Learned estimates of DFT results for possibly hypothetical materials (not simulated directly).

Calculations on the N-terminated Ti3AlN(111)/Pd(001) interface with ML-r2SCAN+rVV10 (remark: this method failed a lab check) yield a work of separation of 4.43 J/m².
Calculations on an Al1 Ca1 O3(211) slab in Pm-3m with ML-RPBE yield an adsorption energy of N by RPBE of 1.29 eV.